| Compound | Symmetry | Case | Method | Remark | Result |
|---|---|---|---|---|---|
| GaAs0.3125Sb0.6875/CdSe heterojunction grown on GaSb(001) | - | - | ML-HSE06 with spin–orbit coupling | this method failed a lab check | hole barrier from the first layer into the second layer 1.3 eV |
| Fr2Fe3CuO6 | C2/c | - | ML-r²SCAN+rVV10 | - | average electron effective mass 13 m₀ |
| C14H21BrO3 | Cc | - | ML-r²SCAN, quasi-harmonic to first order | - | r²SCAN orientation-averaged coefficient of linear thermal expansion at room temperature 25 10⁻⁶/K |
| Na2MgNi3O8 | P4332 | - | ML-hybrid DFT (HSE06) | - | predicted electronic band gap 3.0 eV |
| Ca8AlZn6Cu2Pt3 | Cm | Ca/Cu site exchange, charge: 0 | ML-DFT (r2SCAN) | - | energy cost of swapping two nearby atoms 1.6 eV |
| β-Al1.25In0.25Ga0.5O3/β-Al1.5In0.5O3 heterojunction grown on β-Al0.5Ga1.5O3(−201) | - | - | an ML model of a dielectric-dependent hybrid with spin–orbit coupling | this method failed a lab check | hole barrier from the first layer into the second layer -0.1 eV |
| LaPSi | P21 | - | ML-DFT (r2SCAN) | - | bulk modulus 73 GPa |
| hexagonal InGaO3(11-20)/orthorhombic NdScO3(001) | - | - | ML-r²SCAN+rVV10 | this method failed a lab check | W_sep 2.0 J m⁻² |
| ordered Ba0.75Sr0.25B5O7F3 | P1 | - | ML-hybrid DFT (HSE06) | - | predicted electronic band gap 7.9 eV |
| NbIBr3 | Immm | - | ML-r²SCAN+rVV10 | - | predicted electronic band gap 1.0 eV |
| CdS | Fm-3m | Mg on Cd's site | ML-hybrid DFT (HSE06) | further charges may be stable | (0/+1) charge transition level above the VBM 0.0 eV |
| β-Al0.75Ga1.25O3/β-Al1.25Ga0.75O3 on β-Al1.25Ga0.75O3(010) | - | - | an ML model of a dielectric-dependent hybrid with spin–orbit coupling | this method failed a lab check | hole barrier from the first layer into the second layer 0.1 eV |
| RaBe2Si2O7 | Pmn21 | - | ML-DFT (r2SCAN) | - | predicted electronic band gap 6.5 eV |
| ScGaAl2O6 (0 1 0) | Cm | - | ML-r²SCAN+D4 | - | ionization energy 6.7 eV |
| amorphous Sr34Y32Si26Ti8 oxide | - | - | ML-hybrid DFT (HSE06) | a learned potential made the glass | predicted E_gap (incl. tail states) 4.9 eV |
| Al3Cd3GaSb3Te4 | P-1 | carriers: holes | ML-HSE06 with spin-orbit coupling where it matters, averaged at 300 K, over all directions | - | direction-averaged hole mass from HSE06 0.5 m₀ |
| Sr17Ta10Te42 | P1 | - | ML-r²SCAN+rVV10 | - | effective mass (holes) 3.0 m₀ |
| Zr3ZnC (1 1 0) | Cmmm | - | ML-DFT (r2SCAN) | - | γ_surf 2.0 J m⁻² |
| LuNbO4 | I41/amd | - | ML-r²SCAN, quasi-harmonic to first order | - | r²SCAN orientation-averaged coefficient of linear thermal expansion at room temperature 3 10⁻⁶/K |
| Sr2Al2Cu2NiPt3 (0 0 1) | I-4m2 | - | ML-DFT (r2SCAN) | - | work function φ 2.2 eV |
| Ag(111) contact to single-layer PtSe2 | - | - | ML-r²SCAN+rVV10 with HSE06 band edges | this method failed a lab check | n-type SBH 0.7 eV |
| PbZrV2O8 | P-3m1 | - | ML-DFT (r2SCAN) | - | ε(0) 29 |
| Hf3TaPt2 | P4/mmm | - | ML-DFT (r2SCAN) | - | bulk modulus 174 GPa |
| a-SiO2/(Cs,Ba)Ox/a-HfO2 (Cs:Ba = 75:25 in the interlayer) | - | - | ML-DFT (r2SCAN) | a learned potential made the glass; this method failed a lab check; the HfO2 is largely crystalline | threshold-voltage change (ΔVTH) -2.08 V |